# Estimates from a network trained on simulations

Compound	Symmetry	Method	Remark	Result
CsSbS2	P2_1/c	ML-r²SCAN	-	effective mass of a hole (m*h) 2.3 mₑ
Y3GaN4	Cm	ML-r²SCAN	without LO-TO splitting	highest-frequency Γ mode without LO–TO splitting 638 cm^-1